{"compound": "Cs6NbSb3", "space_group": "P21/m", "system": "(011) surface, from the bulk band edges", "method": "ML-HSE", "electron affinity (EA) [eV]": 1.1}
{"compound": "Pd5Bi2Se2", "space_group": "C2/m", "method": "ML-r²SCAN", "reflectance at 450 nm [%]": 52}
{"compound": "VCr3Ir12", "space_group": "P4/mmm", "method": "ML-r²SCAN", "spin polarisation of the current [%]": 16}
{"compound": "Ca2RhPd3Si4", "space_group": "P-4m2", "method": "ML-r²SCAN", "absorptance averaged over the solar spectrum in the opaque limit [%]": 35}